Rough figures, taken from calculations and perturbed at random.

For a system consisting of Bi in place of N at the interface of Al0.25Ga0.75N on GaN(0001) (2.85×10¹⁴ per cm²), the approximate DFT-HSE06 E(solute at interface) − E(solute in bulk Al0.25Ga0.75N) is -0.5 eV.
Checked the approximate DFT-HSE06 E(solute at interface) − E(solute in bulk In0.5Ga0.5P) for substitutional Te on the P site at the In0.5Al0.5P/In0.5Ga0.5P(001) interface (1.55×10¹⁴ atoms/cm²) and got -0.04 eV.
For the E(solute at interface) − E(solute in bulk Si0.75Ge0.25) for Al_Ge or Al_Si at the Si0.75Ge0.25/Si(110) interface (1.19×10¹⁴ atoms/cm²) (remark: the alloy is an ordered stand-in), the approximate DFT-HSE06 value is 0.02 eV.
For the E(solute at interface) − E(solute in bulk AlAs) for Sn in place of Al or Ga at the interface of AlAs on GaAs(001) (1.56×10¹⁴ per cm²), the approximate DFT-r2SCAN value is 0.04 eV.
As for O as an interstitial at the interface of Si0.75Ge0.25 on Si(110) (1.19×10¹⁴ per cm²) (remark: the alloy is an ordered stand-in), the E(solute at interface) − E(solute in bulk Si0.75Ge0.25) with approximate DFT-HSE06 comes out at -0.07 eV.
According to approximate DFT-r2SCAN, the segregation energy from bulk Ge for GaAs on Ge(001) with Te incorporated on Ge sites at the interface (0.78×10¹⁴ atoms/cm²) equals -0.29 eV.
For reference, the approximate DFT-HSE06 segregation energy from bulk Si for H (interstitial) at the boundary between the GaP layer and the underlying Si(001) (1.69×10¹⁴ atoms/cm²) is -0.07 eV.
Within the approximate DFT-r2SCAN approximation, the E(solute at interface) − E(solute in bulk GaN) for manganese sitting on aluminum or gallium sites where the Al0.25Ga0.75N layer meets the underlying GaN(0001) (2.85×10¹⁴ atoms/cm²) takes the value about 0.0 eV.
For indium sitting on aluminum or gallium sites where the Al0.25Ga0.75N layer meets the underlying GaN(0001) (0.71×10¹⁴ atoms/cm²), the E(solute at interface) − E(solute in bulk Al0.25Ga0.75N) expected from approximate DFT-r2SCAN is 0.06 eV.
For beryllium sitting on aluminum or gallium sites where the AlAs layer meets the underlying GaAs(001) (1.56×10¹⁴ atoms/cm²), the E(solute at interface) − E(solute in bulk GaAs) expected from approximate DFT-r2SCAN is 0.06 eV.
Property: segregation energy from bulk Si; system: Pb_Ge or Pb_Si at the Si0.5Ge0.5/Si(110) interface (1.19×10¹⁴ atoms/cm²) (remark: the alloy is an ordered stand-in); approximate DFT-r2SCAN value: 0.03 eV.
In the case of O in place of As or P at the interface of In0.5Al0.5As on InP(001) (1.43×10¹⁴ per cm²), the E(solute at interface) − E(solute in bulk InP) from approximate DFT-HSE06 is about -0.30 eV.
For reference, the approximate DFT-r2SCAN E(solute at interface) − E(solute in bulk Si0.5Ge0.5) for Pb_Ge or Pb_Si at the Si0.5Ge0.5/Si(110) interface (0.6×10¹⁴ atoms/cm²) (remark: the alloy is an ordered stand-in) is 0.06 eV.
Property: segregation energy from bulk Si; system: a substitutional S impurity (Ge or Si site) at the Ge-on-Si(001) interface (1.69×10¹⁴ atoms/cm²); approximate DFT-HSE06 value: about 0.04 eV.
When Tl_Ge or Tl_Si at the Si0.5Ge0.5/Si(111) interface (1.95×10¹⁴ atoms/cm²) (remark: the alloy is an ordered stand-in) is treated with approximate DFT-r2SCAN, the segregation energy from bulk Si is -0.3 eV.
Going by approximate DFT-r2SCAN, the segregation energy from bulk Ge for In in place of Ge at the interface of GaAs on Ge(110) (1.46×10¹⁴ per cm²) should be -0.2 eV.
With the approximate DFT-r2SCAN functional, the E(solute at interface) − E(solute in bulk In0.25Ga0.75N) for substitutional S on the N site at the In0.25Ga0.75N/GaN(0001) interface (2.85×10¹⁴ atoms/cm²) works out to about -0.08 eV.
Approximate DFT-HSE06 | beryllium sitting on aluminum or gallium sites where the Al0.25Ga0.75N layer meets the underlying GaN(0001) (2.85×10¹⁴ atoms/cm²) | E(solute at interface) − E(solute in bulk GaN) | 0.0 eV
